# ML estimates for known or invented materials

formula & space group & case & theory & remark & result \\
\hline
Ge₃Ir₃Si₂ & Pnma & - & ML-r²SCAN & - & shear elastic modulus 98 GPa \\
MgPd/Ga₂AsP (110) stack & - & - & ML-r2SCAN with HSE06 band edges & this method failed a lab check & Ec − EF at the interface 1.08 eV \\
pyrochlore Ca₂Nb₂O₇ (110)/paraelectric BaAl₂O₄ (0001), lattice match 2 & - & - & ML-r2SCAN+rVV10 with HSE06 band edges & - & hole barrier from Ca₂Nb₂O₇ into BaAl₂O₄ 1.29 eV \\
BiFeS₂ & Pnma & (0 1 3) face & ML-r2SCAN+D4 & - & surface energy per unit area 0.43 J m⁻² \\
melt-quenched amorphous Te₀.₅₅Sb₀.₂₁Se₀.₁₇Ga₀.₀₇ & - & - & ML-r2SCAN+D3 & a learned potential made the glass & form. energy -0.08 eV/atom \\
β-Al0.75In0.5Ga0.75O3/β-Al1.25Ga0.75O3 on β-Al0.75In0.25GaO3(001) & - & - & an ML model of a dielectric-dependent hybrid + spin-orbit coupling & this method failed a lab check & hole barrier from β-Al₀.₇₅In₀.₅Ga₀.₇₅O₃ into β-Al₁.₂₅Ga₀.₇₅O₃ 0.34 eV \\
Re(0001) on MgWO4(010) (wolframite structure) & - & - & ML-r2SCAN+rVV10 with HSE06 band edges & - & Ec − EF at the interface 0.63 eV \\
C₂₀H₁₄In₂O₂ & P2₁/c & - & ML-r2SCAN+rVV10 & - & estimated Eg 2.77 eV \\
Sn₂TaTiS₄ & P-6m2 & - & ML-r²SCAN & - & compression modulus 73 GPa \\
BiScO₄ & Cmmm & interstitial hydrogen & ML-DD-RSH-CAM & further charges may be stable & (+/0) charge transition level above the VBM 2.61 eV \\
zinc(II) sulfide & F-43m & phosphorus-on-sulfur substitution & ML-HSE & further charges may be stable & (0/−) charge transition level above the VBM 0.99 eV \\
CeB₂O₄F & Pbca & (0 1 0) face, from the bulk band edges & ML-HSE & - & ionisation energy 6.61 eV \\